| Compound | Space group | Theory | Remark | Predicted bandgap [eV] |
|---|---|---|---|---|
| LiSH·H$_{2}$O | No. 12 | ML-GW (G0W0 from r2SCAN) | - | 7.17 |
| Ba3CdHgSb2Te2 | R-3m | ML-G0W0 with spin-orbit coupling | - | 0.94 |
| Pt$_{9}$Tb$_{2}$Ge$_{3}$ | No. 15 | ML-HSE06 | 4f levels left out | 0.00 |
| Ti5Si3Ge2 | Fm-3m | ML-HSE06 | - | 0.00 |